Machine-learning estimates for possibly hypothetical materials

[ML-HSE06 + spin-orbit coupling] MgSe/In0.9375Ga0.0625As0.25P0.75 heterojunction (substrate: InAs(001)) (remark: this method failed a lab check): CBM of In0.9375Ga0.0625As0.25P0.75 relative to MgSe = -1.03 eV
[ML-HSE06 + spin-orbit coupling] In0.6875Al0.3125As/CdS on InAs0.25P0.75(001) (remark: this method failed a lab check): CBM of CdS relative to In0.6875Al0.3125As = -0.18 eV
[ML-HSE06 + spin-orbit coupling] In0.5Ga0.5P/Al0.25Ga0.75Sb heterojunction (substrate: InP(001)) (remark: this method failed a lab check): CBM of Al0.25Ga0.75Sb relative to In0.5Ga0.5P = 0.44 eV
[ML-HSE06 + spin-orbit coupling] Zn0.375Cd0.625Se/Zn0.0625Cd0.5625Mg0.375Se heterojunction (substrate: InP(110)) (remark: this method failed a lab check): CBM of Zn0.0625Cd0.5625Mg0.375Se relative to Zn0.375Cd0.625Se = 0.26 eV
[ML-HSE06 + spin-orbit coupling] In0.625Ga0.375As/Cd0.375Mg0.625Se on InP(110) (remark: this method failed a lab check): CBM of Cd0.375Mg0.625Se relative to In0.625Ga0.375As = 0.64 eV
[ML-HSE06 + spin-orbit coupling] InAs0.1875P0.8125/In0.5Al0.5As on InP(110) (remark: this method failed a lab check): CBM of In0.5Al0.5As relative to InAs0.1875P0.8125 = 0.29 eV
[ML-HSE06 + spin-orbit coupling] Al0.8125Ga0.1875N/In0.0625Al0.9375N heterojunction (substrate: ZnO(0001)) (remark: this method failed a lab check): CBM of In0.0625Al0.9375N relative to Al0.8125Ga0.1875N = 0.00 eV
[ML-HSE06 + spin-orbit coupling] Zn0.1875Mg0.8125S/In0.125Al0.875P0.75Sb0.25 heterojunction (substrate: InP(110)) (remark: this method failed a lab check): CBM of In0.125Al0.875P0.75Sb0.25 relative to Zn0.1875Mg0.8125S = -0.11 eV
[ML-HSE06 + spin-orbit coupling] In0.625Al0.375As0.5Sb0.5/InAs0.9375Sb0.0625 heterojunction (substrate: Al0.375Ga0.625Sb(001)) (remark: this method failed a lab check): CBM of InAs0.9375Sb0.0625 relative to In0.625Al0.375As0.5Sb0.5 = -0.74 eV
[ML-HSE06 + spin-orbit coupling] GaAs0.0625Sb0.9375/In0.4375Al0.5625Sb heterojunction (substrate: AlSb(001)) (remark: this method failed a lab check): CBM of In0.4375Al0.5625Sb relative to GaAs0.0625Sb0.9375 = 0.62 eV
[ML-HSE06 + spin-orbit coupling] Ge0.9375Sn0.0625/In0.5625Al0.4375As heterojunction (substrate: GaP(001)) (remark: this method failed a lab check): CBM of In0.5625Al0.4375As relative to Ge0.9375Sn0.0625 = -0.08 eV
[ML-HSE06 + spin-orbit coupling] Zn0.375Cd0.625Se/AlAs0.125Sb0.875 heterojunction (substrate: In0.375Ga0.625As(001)) (remark: this method failed a lab check): CBM of AlAs0.125Sb0.875 relative to Zn0.375Cd0.625Se = 0.79 eV
[ML-HSE06 + spin-orbit coupling] Si0.8125Ge0.15625Sn0.03125/Si0.96875Sn0.03125 heterojunction (substrate: Si0.75Ge0.25(001)) (remark: this method failed a lab check): CBM of Si0.96875Sn0.03125 relative to Si0.8125Ge0.15625Sn0.03125 = -0.10 eV
[ML-HSE06 + spin-orbit coupling] In0.25Al0.75As/In0.5Al0.375Ga0.125P on In0.6875Ga0.3125As(001) (remark: this method failed a lab check): CBM of In0.5Al0.375Ga0.125P relative to In0.25Al0.75As = -0.15 eV
[ML-HSE06 + spin-orbit coupling] In0.1875Ga0.8125As/Si0.28125Ge0.71875 heterojunction (substrate: Si0.25Ge0.75(001)) (remark: this method failed a lab check): CBM of Si0.28125Ge0.71875 relative to In0.1875Ga0.8125As = 0.18 eV
[ML-HSE06 + spin-orbit coupling] GaAs/In0.5625Al0.1875Ga0.25As on Ge(110) (remark: this method failed a lab check): CBM of In0.5625Al0.1875Ga0.25As relative to GaAs = -0.19 eV